Estimated by a model fitted to DFT

According to ML-HSE06, F on P's site next to Mg on In's site in zinc-blende InP (remark: shallow levels aren't counted) has a position of the +1/0 level above the VBM of 1.23 eV.
According to ML-estimated HSE06, the Ag_Si-N_i pair in diamond cubic Si (remark: shallow levels aren't counted) has a transition level above valence band (+1/0) of 0.21 eV.
At the surrogate HSE06 level, iron replacing a scandium atom next to manganese replacing a scandium atom in cubic Sc2O3 (Ia-3) (remark: shallow levels aren't counted) shows a ε(+3/+2) above the valence band maximum of 0.35 eV.
According to ML-predicted HSE06, the Mg_Si-V_Si pair in alpha-quartz SiO2 (remark: shallow levels aren't counted) has a transition level above valence band (+1/0) of 1.05 eV.
At the estimated HSE06 level, the Ni_Mo substitutional defect immediately neighbouring substitutional Se on the S site in bulk 2H-MoS2 (remark: shallow levels aren't counted) shows a transition level above valence band (0/-1) of 0.5 eV.
According to ML-HSE06, a nearest-neighbor pair of a W_Ga substitution and magnesium in place of one gallium atom in zinc-blende GaAs (F-43m) (remark: shallow levels aren't counted) has a transition level for 0/-1 relative to the VBM of 1.26 eV.
According to ML-predicted HSE06, F on Te's site next to interstitial Mn in zinc-blende ZnTe (remark: shallow levels aren't counted) has a +2/+1 level, VBM-referenced of 1.01 eV.
At the ML-HSE06 level, the nearest-neighbour pair of an extra O atom between lattice sites and the Sc_Si substitutional defect in β-Si3N4 (remark: shallow levels aren't counted) shows a (+1/0) level measured from the valence band maximum of 0.24 eV.
At the ML-estimated HSE06 level, a complex of W replacing a Hf atom and a Fe interstitial in polar orthorhombic HfO2 (Pca21) (remark: shallow levels aren't counted) shows a 0/-1 ionization level above the VBM of 4.66 eV.
At the ML-HSE06 level, strontium substituting for zirconium beside sodium on the zirconium site in monoclinic ZrO2 (P21/c) (remark: shallow levels aren't counted) shows a 0/-1 ionization level above the VBM of 0.67 eV.
At the surrogate HSE06 level, a potassium atom occupying a gallium site next to a nitrogen atom at an interstitial site in wurtzite GaN (remark: shallow levels aren't counted) shows a position of the +2/+1 level above the VBM of 0.22 eV.
At the surrogate HSE06 level, a nearest-neighbor pair of a Sc_Si substitution and a Na atom occupying a Si site in Si2N2O (Cmc21) (remark: shallow levels aren't counted) shows a transition level above valence band (+1/0) of 0.64 eV.
According to ML-HSE06, an extra, interstitial Fe atom beside a C atom occupying a Ge site in SiGe, ordered as zinc blende (the real alloy is random) (remark: shallow levels aren't counted) has a (+1/0) level measured from the valence band maximum of 0.56 eV.
According to surrogate HSE06, the nearest-neighbour configuration of a single Be atom replacing Hf and Na occupying one Hf site in hafnon, HfSiO4 (remark: shallow levels aren't counted) has a transition level above valence band (-2/-3) of 1.89 eV.
At the ML-estimated HSE06 level, the Cl_i defect immediately neighbouring one Cr atom in an interstitial position in β-Ga2O3 (remark: shallow levels aren't counted) shows a +1/0 level relative to the VBM of 3.42 eV.
According to ML-estimated HSE06, one N atom in place of a host Si atom next to the Be-on-Si substitution in β-SiC (remark: shallow levels aren't counted) has a ε(0/-1) above the valence band maximum of 0.84 eV.
At the ML-predicted HSE06 level, the Y_Al-Mn_i pair in α-Al2O3 (remark: shallow levels aren't counted) shows a ε(+4/+3) referenced to the valence band edge of 0.63 eV.
According to ML-predicted HSE06, a nearest-neighbor pair of the O vacancy and an In atom occupying a La site in rhombohedral LaAlO3 (remark: shallow levels aren't counted) has a thermodynamic +1/0 level above the valence band of 3.67 eV.
According to ML-HSE06, a complex of substitutional palladium on the carbon sublattice and a silicon atom occupying a carbon site in C (Fd-3m) (remark: shallow levels aren't counted) has a -1/-2 thermodynamic level (from VBM) of 4.23 eV.
According to surrogate HSE06, a complex of a vacant S site and a C atom at an interstitial site in zinc-blende ZnS (F-43m) (remark: shallow levels aren't counted) has a position of the 0/-1 level above the VBM of 2.63 eV.
According to ML-HSE06, Al on the B sublattice immediately neighbouring Cl at a site normally held by N in h-BN (remark: shallow levels aren't counted) has a (+1/0) level measured from the valence band maximum of 3.54 eV.
According to ML-predicted HSE06, In on Mg's site next to a vacancy of Mg in MgO (Fm-3m) (remark: shallow levels aren't counted) has a 0/-1 thermodynamic level (from VBM) of 0.74 eV.
According to ML-HSE06, Si on Y's site next to W on Y's site in bixbyite Y2O3 (remark: shallow levels aren't counted) has a ε(+3/+2) referenced to the valence band edge of 2.91 eV.
According to estimated HSE06, Be in place of one Hf atom paired with the Zr vacancy in HfZrO4 (Pc) (an ordered alloy) (remark: shallow levels aren't counted) has a (-4/-6) level measured from the valence band maximum of 2.44 eV.
At the ML-predicted HSE06 level, N on the O sublattice in the first coordination shell of substitutional Na on the In site in bixbyite In2O3 (remark: shallow levels aren't counted) shows a position of the +4/+3 level above the VBM of 0.68 eV.
At the surrogate HSE06 level, As on La's site next to Mg on La's site in hexagonal La2O3 (P-3m1) (remark: shallow levels aren't counted) shows a position of the +3/+1 level above the VBM of 0.69 eV.
According to ML-HSE06, a single Ca atom replacing Ga next to the Cu-on-Ga substitution in zinc-blende GaP (remark: shallow levels aren't counted) has a thermodynamic -1/-2 level above the valence band of 0.57 eV.